# Values estimated by a neural network for materials that may not exist (not first-principles results)

With ML-r2SCAN+rVV10, we obtain for a-Hf-Zr-Al-O-N (cation ratio Hf:Zr:Al = 41:33:26, N/(N+O) = 0.17) (remark: a learned potential made the glass) a Young's modulus of 153 GPa.
Calculations on interstitial H in CuInSe2 (I-42d) with ML-r2SCAN with HSE06 band edges (remark: further charges may be stable) yield a transition level above valence band (+1/0) of 0.8 eV.
Calculations on Im-3m W(110) grown on F-43m SiC(110) with ML-r2SCAN+rVV10 (remark: this method failed a lab check) yield a work of separation of 4.5 J/m².
With ML-r2SCAN with HSE06 band edges, we obtain for the V_O defect in monoclinic O6PbRu2 (C2/m) (remark: further charges may be stable) a transition level above valence band (+1/0) of 0.9 eV.
With ML-r2SCAN+U, we obtain for triclinic BiMn5N6O24 (P1) an electron effective mass of 8 electron masses.
Calculations on hexagonal CuW(11-22) surface (P-6m2) with ML-RPBE yield an adsorption energy of S by RPBE of -2.5 eV.
Calculations on the I4/mcm Mo5Ge3(100)/R-3c AlF3(01-12) contact with ML-r2SCAN+rVV10 with HSE06 band edges (remark: this method failed a lab check) yield an electron barrier of 2.4 eV.
Calculations on Fm-3m LiF(100) grown on P-3m1 PtSe2(0001) with ML-r2SCAN+rVV10 (remark: this method failed a lab check) yield a work of separation of 0.3 J/m².
With ML-r2SCAN with HSE06 band edges, we obtain for FeGe on Si(001) (remark: this method failed a lab check) an electron barrier of 0.5 eV.
Calculations on P63/mmc BN(0001) deposited on R-3m Sr2NI(0001) with ML-r2SCAN+rVV10 with HSE06 band edges yield a valence offset (film less substrate) of -0.7 eV.
With ML-r2SCAN, we obtain for Ni/Li site exchange in cubic HfLiNi4 (F-43m) (charge: 0) an energy to exchange two nearby atoms of 0.7 eV.
With ML-r2SCAN, we obtain for LiCd2AlS4 (I-42m) an electron effective mass of 0.27 electron masses.
With ML-HSE06 + spin-orbit coupling, we obtain for the Ge–In0.1875Al0.75Ga0.0625P heterointerface, pseudomorphic on AlAs(001) (remark: this method failed a lab check) an electron barrier from the first layer into the second of -0.1 eV.
Calculations on the V_Ga× defect in monoclinic AgGaGeSe4 (P21/c) (μ_Ga at the Ga-rich limit) with ML-r2SCAN yield a formation energy of 3.4 eV.
With ML-r2SCAN+rVV10 with HSE06 band edges, we obtain for Fm-3m NaF(100) deposited on Cmcm InVO4(011) a valence offset (film less substrate) of -1.0 eV.
With ML-r2SCAN, we obtain for cubic Rh3Tl(100) surface (Pm-3m) a surface energy of 1.5 J/m².